compound	space group	case	theory	remark	result
Lu4MgC7N14	Pnc2	Si on N's site	ML-r²SCAN with HSE06 band edges	further charges may be stable	charge-state transition level (0/−1) referenced to the VBM 2.92 eV
Ge3Se7	P-1, #2	(101)-oriented surface, from the bulk band edges	ML-DFT-HSE06	-	ionization energy 6.14 eV
KFeHfS3	P21/m	-	ML-r²SCAN+rVV10	without LO-TO splitting	top zone-centre optical mode 368 cm^-1
Zr3FeB3	Cmcm	(130) surface	ML-DFT-r2SCAN	-	workfunction 3.86 eV
Se44Te41Ge15 glass	-	-	ML-DFT-r2SCAN	a learned potential made the glass	zero-frequency dielectric constant 16.9
BaRh(SO4)2	P-1	-	ML-DFT-r2SCAN	-	effective mass (holes) 9.7 mₑ
Sc2AlN	P63/mmc, #194	(20-21)-oriented surface	ML-DFT-PBEsol	-	surface formation energy 1.45 J m-2
TlBi16Co7O48	Fmmm	(100) surface	ML-DFT-r2SCAN	-	surface formation energy 0.78 J m-2
InPSb (Sb content 37.5%)/Al0.5Ga0.5As0.6875Sb0.3125 interface on a (001) GaSb substrate	-	-	ML-HSE06 + SOC	this method failed a lab check	conduction band discontinuity ΔEc (positive if higher in Al0.5Ga0.5As0.6875Sb0.3125) 0.40 eV
bilayer AgCN2H3	-	-	ML-r²SCAN+rVV10	this method failed a lab check	separation work 0.357 J m-2
BaPO3	P21/c	-	ML-DFT-HSE06	-	electronic part of the relative permittivity (εel) 2.75
trigonal AgScSe2(10-10)/zinc iodide (0001) [P-3m1] interface	-	-	ML-r²SCAN+rVV10	this method failed a lab check	interface separation energy 0.22 J m-2
Tc-doped Pt at 650 K	-	-	ML-DFT-r2SCAN	-	free energy of solute segregation to grain boundaries 0.01 eV
Hf3NbRu4	Pmmm, #47	-	ML-DFT-r2SCAN	-	formation energy -0.69 eV/atom
Rb4ZrPoTe5	P4/mmm, #123	-	ML-r²SCAN+rVV10	-	electron effective mass m* 0.68 mₑ
Hg0.5Zn0.5S/Hg0.125Zn0.875S0.875Se0.125 on ZnSe0.9375Te0.0625(001)	-	-	ML-HSE06 + SOC	this method failed a lab check	valence band discontinuity ΔEv (positive if higher in Hg0.5Zn0.5S) 0.00 eV
Mg2BeV5O12	Cm	-	ML-r²SCAN+U	-	formation energy -2.63 eV/atom
La8MgCo4	C2/m, #12	-	ML-r²SCAN, quasi-harmonic to first order	-	average linear CTE at room temperature (r2SCAN) 10.8 10⁻⁶/K
amorphous Si47Ta42Sc11 oxide	-	-	ML-DFT-r2SCAN	a learned potential made the glass	predicted gap with tail states 3.92 eV
Sc2AlCoS6	R3, #146	-	ML-DFT-r2SCAN	-	predicted Eg 1.09 eV
NaLi3TiS4	P-43m, #215	-	ML-r²SCAN+rVV10	without LO-TO splitting	top zone-centre optical mode 468 cm^-1
Rb2Po5	C2/m, #12	(001)-oriented surface	ML-DFT-r2SCAN	-	adsorption energy of NH3 calculated with the r²SCAN functional -0.44 eV
Pt2Y2O7	C2/c, #15	(100)-oriented surface	ML-DFT-r2SCAN	-	ionization energy 4.08 eV
Er6ScZn3Ga4Pd4	R-3m	-	ML-DFT-r2SCAN	4f levels left out	predicted Eg 0.00 eV